Rough figures, taken from calculations and perturbed at random

When B_{Mg}-v_{Mg} in MgO is calculated with approximate DFT-HSE06 (remark: at or just beyond a band edge in HSE06), the transition level above valence band (-1/-3) is 6.63 eV. We ran approximate DFT-HSE06 on La_{Hf}-Si_{Hf} in HfO4Zr (No. 7) (ordered alloy) (remark: La_Hf–Si_Hf(-1) can rearrange into a lower defect; some electrons of La_Hf–Si_Hf(-3) may be the host's own) and found that its transition level above valence band (-1/-3) is 5.21 eV. When Cl on O's site next to F on O's site in monoclinic ZrO2 (P21/c) is calculated with approximate DFT-HSE06, the transition level above valence band (+4/+2) is 0.39 eV. When Hf on La's site next to Si on La's site in hexagonal La2O3 (P-3m1) is calculated with approximate DFT-HSE06 (remark: the host may rearrange around Hf_La–Si_La(0); Hf_La–Si_La(-2) has rearranged away from the named sites; the host may rearrange around Hf_La–Si_La(-2)), the transition level above valence band (0/-2) is 4.23 eV. We ran approximate DFT-HSE06 on C_{Si}-N_{O} in low quartz (O2Si) and found that its transition level above valence band (0/-1) is 4.1 eV. We ran approximate DFT-HSE06 on La_{Hf}-Ta_{Hf} in o-HfO2 (No. 29) and found that its transition level above valence band (0/-1) is 4.39 eV. We ran approximate DFT-HSE06 on C_{N}-Ca_{Ga} in GaN and found that its transition level above valence band (-1/-2) is 2.6 eV. We ran approximate DFT-HSE06 on Al_{Si}-B_{C} in 3C-CSi (No. 216) (remark: at or just beyond a band edge in HSE06) and found that its transition level above valence band (+1/0) is 0.07 eV. We ran approximate DFT-HSE06 on Ti_{Si}-v_{Si} in beta-N4Si3 (remark: the host may rearrange around Ti_Si–v_Si(-1); the host may rearrange around Ti_Si–v_Si(-2); Ti_Si–v_Si can rearrange into a lower defect) and found that its transition level above valence band (-1/-2) is 1.86 eV. We ran approximate DFT-HSE06 on As_{Ge} in argutite (GeO2) and found that its transition level above valence band (+1/-1) is 3.63 eV. When Ga on As's site next to N on As's site in zinc-blende GaAs (F-43m) is calculated with approximate DFT-HSE06, the transition level above valence band (-1/-2) is 0.78 eV. We ran approximate DFT-HSE06 on v_{Sc}-H_{i} in cubic O3Sc2 (No. 206) and found that its transition level above valence band (-2/-4) is 4.73 eV. When C_{O}-v_{O} in alpha-Al2O3 (No. 167) is calculated with approximate DFT-HSE06, the transition level above valence band (0/-1) is 5.03 eV. When B_{Be}-F_{O} in wurtzite BeO (No. 186) is calculated with approximate DFT-HSE06 (remark: B_Be–F_O(-3) can rearrange into a lower defect; B_Be–F_O(-4) can rearrange into a lower defect; B_Be–F_O(-4) may not be converged; B_Be–F_O can rearrange into a lower defect), the transition level above valence band (-3/-4) is 8.41 eV. When P_{Si}-v_{Hf} in zircon-type HfO4Si is calculated with approximate DFT-HSE06 (remark: P_Si–v_Hf(-5) may not be converged; P_Si–v_Hf can rearrange into a lower defect), the transition level above valence band (-3/-5) is 6.32 eV.